Predictions of a model fitted to DFT for materials that may not exist (not calculations).

## monoclinic Pt3Br8(0 1 0) surface (P21/c, #14), from the bulk band edges
ML-DFT-r2SCAN results
ionisation energy: 6.62 eV

## R-3c InF3(10-14) on Pm-3m BaSnO3(100), fit 3
ML-r2SCAN+rVV10 with HSE06 band edges results
valence band discontinuity ΔE_v (positive if higher in InF3): -2.96 eV

## hexagonal Zr (P63/mmc, #194), dilute Si dopant
ML-DFT-r2SCAN results
heat of solution ΔH_sol from the pure element: -0.98 eV

## tetragonal Zr2CuSi3Se3(2 0 1) surface (P-4m2, #115)
ML-DFT-r2SCAN results
E_vac − E_F: 4.54 eV

## junction between PbZr0.5Ti0.5O3 and SrSnO3, pseudomorphic on SrZrO3(001)
an ML model of a dielectric-dependent hybrid+SOC results
remark: this method failed a lab check
valence band discontinuity ΔE_v (positive if higher in PbZr0.5Ti0.5O3): 1.44 eV

## Sr2TiSiO6 (C2)
ML-DFT-r2SCAN results
incompressibility: 147 GPa

## MgPdF6 (R-3), F migration by the vacancy mechanism, charge: -1, path: the easiest
ML-HSE06 on a learned potential's paths results
diffusion barrier: 1.01 eV

## AlGaSb2(001) covered by V3Ge
ML-r2SCAN with HSE06 band edges results
remark: this method failed a lab check
n-type Schottky barrier height: 0.59 eV

## amorphous Si88Y8La4 oxynitride with 28% N
an ML model of a learned potential results
density: 2.93 g/cm3

## Zr3Au on AlN(10-10)
ML-r2SCAN with HSE06 band edges results
remark: this method failed a lab check
n-type Schottky barrier height: 2.43 eV

## monoclinic NiAu2Br8 (P21/c, #14), (Au_Ni + Ni_Au) defect complex, charge: 0
ML-DFT-r2SCAN results
formation energy of a close antisite pair: 1.25 eV

## monoclinic LaNbO4 (P21/c, #14), point defect W_Nb
ML-DFT-HSE06 results
remark: further charges may be stable
ε(0/-) − E_v: 4.38 eV